## (Tm,B)O_x-inserted amorphous SiO2/HfO2 (inserted cations: 75% Tm, 25% B)
ML-r²SCAN results
remark: a learned potential made the glass; this method failed a lab check; the HfO2 is largely crystalline
Vth change: -0.21 V

## (Be,Ti)O_x-inserted amorphous SiO2/HfO2 (inserted cations: 50% Be, 50% Ti)
ML-r²SCAN results
remark: a learned potential made the glass; this method failed a lab check; the HfO2 is largely crystalline
Vth change: 0.03 V

## amorphous SiO2/HfO2 with an oxide layer of 50% Mo and 50% V
ML-r²SCAN results
remark: a learned potential made the glass; this method failed a lab check; the HfO2 is largely crystalline
Vth change: -0.25 V

## amorphous SiO2/HfO2 with an oxide layer of 50% Ge and 50% Tb
ML-r²SCAN results
remark: a learned potential made the glass; this method failed a lab check; the HfO2 is largely crystalline
Vth change: -0.21 V

## (Yb,Ac)O_x-inserted amorphous SiO2/HfO2 (inserted cations: 75% Yb, 25% Ac)
ML-r²SCAN results
remark: a learned potential made the glass; this method failed a lab check; the HfO2 is largely crystalline
Vth change: -0.38 V

## (Ac,Pr)O_x-inserted amorphous SiO2/HfO2 (inserted cations: 50% Ac, 50% Pr)
ML-r²SCAN results
remark: a learned potential made the glass; this method failed a lab check; the HfO2 is largely crystalline
Vth change: -0.62 V

## (Be,Y)O_x-inserted amorphous SiO2/HfO2 (inserted cations: 50% Be, 50% Y)
ML-r²SCAN results
remark: a learned potential made the glass; this method failed a lab check; the HfO2 is largely crystalline
Vth change: -0.19 V

## amorphous SiO2/HfO2 with an oxide layer of 75% U and 25% Lu
ML-r²SCAN results
remark: a learned potential made the glass; this method failed a lab check; the HfO2 is largely crystalline
Vth change: -0.14 V

## amorphous SiO2/HfO2 with an oxide layer of 75% Nb and 25% C
ML-r²SCAN results
remark: a learned potential made the glass; this method failed a lab check; the HfO2 is largely crystalline
Vth change: -0.29 V

## (Be,Ba)O_x-inserted amorphous SiO2/HfO2 (inserted cations: 75% Be, 25% Ba)
ML-r²SCAN results
remark: a learned potential made the glass; this method failed a lab check; the HfO2 is largely crystalline
Vth change: -0.42 V

## (Dy,Cs)O_x-inserted amorphous SiO2/HfO2 (inserted cations: 75% Dy, 25% Cs)
ML-r²SCAN results
remark: a learned potential made the glass; this method failed a lab check; the HfO2 is largely crystalline
Vth change: -0.74 V

## (Zr,Mo)O_x-inserted amorphous SiO2/HfO2 (inserted cations: 75% Zr, 25% Mo)
ML-r²SCAN results
remark: a learned potential made the glass; this method failed a lab check; the HfO2 is largely crystalline
Vth change: -0.14 V

## (Bi,Cs)O_x-inserted amorphous SiO2/HfO2 (inserted cations: 75% Bi, 25% Cs)
ML-r²SCAN results
remark: a learned potential made the glass; this method failed a lab check; the HfO2 is largely crystalline
Vth change: -1.21 V

## (Ti,Cs)O_x-inserted amorphous SiO2/HfO2 (inserted cations: 75% Ti, 25% Cs)
ML-r²SCAN results
remark: a learned potential made the glass; this method failed a lab check; the HfO2 is largely crystalline
Vth change: -0.65 V

## amorphous SiO2/HfO2 with an oxide layer of 50% Sn and 50% W, at 3.6×10¹⁴ cations/cm²
ML-r²SCAN results
remark: a learned potential made the glass; this method failed a lab check; the HfO2 is largely crystalline
Vth change: -0.22 V

## (In,Ta)O_x-inserted amorphous SiO2/HfO2 (inserted cations: 50% In, 50% Ta)
ML-r²SCAN results
remark: a learned potential made the glass; this method failed a lab check; the HfO2 is largely crystalline
Vth change: -0.12 V

## (C,La)O_x-inserted amorphous SiO2/HfO2 (inserted cations: 50% C, 50% La)
ML-r²SCAN results
remark: a learned potential made the glass; this method failed a lab check; the HfO2 is largely crystalline
Vth change: -0.61 V

## (Pr,Ga)O_x-inserted amorphous SiO2/HfO2 (inserted cations: 75% Pr, 25% Ga)
ML-r²SCAN results
remark: a learned potential made the glass; this method failed a lab check; the HfO2 is largely crystalline
Vth change: -0.49 V

## (Al,Pr)O_x-inserted amorphous SiO2/HfO2 (inserted cations: 75% Al, 25% Pr)
ML-r²SCAN results
remark: a learned potential made the glass; this method failed a lab check; the HfO2 is largely crystalline
Vth change: -0.14 V

## (Ta,U)O_x-inserted amorphous SiO2/HfO2 (inserted cations: 75% Ta, 25% U)
ML-r²SCAN results
remark: a learned potential made the glass; this method failed a lab check; the HfO2 is largely crystalline
Vth change: -0.27 V

## (Ge,Sr)O_x-inserted amorphous SiO2/HfO2 (inserted cations: 50% Ge, 50% Sr)
ML-r²SCAN results
remark: a learned potential made the glass; this method failed a lab check; the HfO2 is largely crystalline
Vth change: -0.63 V

## a-SiO2/a-HfO2 interface with Sc–Lu oxide interlayer (cation ratio 50:50, total cation dose 10.9×10¹⁴ cm⁻²)
ML-r²SCAN results
remark: a learned potential made the glass; this method failed a lab check; the HfO2 is largely crystalline
Vth change: -0.18 V

## (Ra,Zr)O_x-inserted amorphous SiO2/HfO2 (inserted cations: 50% Ra, 50% Zr)
ML-r²SCAN results
remark: a learned potential made the glass; this method failed a lab check; the HfO2 is largely crystalline
Vth change: -0.74 V

## a-SiO2/a-HfO2 interface with V–Gd oxide interlayer (cation ratio 50:50, total cation dose 3.6×10¹⁴ cm⁻²)
ML-r²SCAN results
remark: a learned potential made the glass; this method failed a lab check; the HfO2 is largely crystalline
Vth change: -0.26 V